Rough figures, taken from calculations and perturbed at random

| Crystal | Symmetry | Case | Theory | Result |
|---|---|---|---|---|
| sapphire (aluminium oxide) | - | vacancy–zinc defect pair (Vac_O–Zn_Al) | approximate HSE | transition level below conduction band (0/-1) 3.98 eV |
| polar orthorhombic hafnium dioxide | Pca21 | hydrogen–carbon defect pair (H_i–C_O) | approximate HSE | binding energy (positive if they attract) (Fermi level at the conduction band's bottom) -0.01 eV |